# Output of a DFT surrogate for possibly hypothetical materials (not calculations)

Formula  Symmetry  Theory  Formation enthalpy [eV atom⁻¹]
Nd2Sc2Ti7NiO24  P4/nmm  ML-B3LYP  -3.01
TiNF  P4/mmm  ML-r2SCAN+rVV10  -2.51
SiSn3S2O3  Cm  ML-r2SCAN+rVV10  -1.42
WTaBO6  Pna21  ML-DFT-r2SCAN  -2.54
LaY3Ni9O20  I-4m2  ML-DFT-PBEsol  -1.72
LaHMgSe3  P21/m  ML-DFT-r2SCAN  -1.43
RhPdZnIn  F-43m  ML-DFT-r2SCAN  -0.51
La4Zn4Ag2Ge6Pd11  C2/m  ML-DFT-r2SCAN  -0.67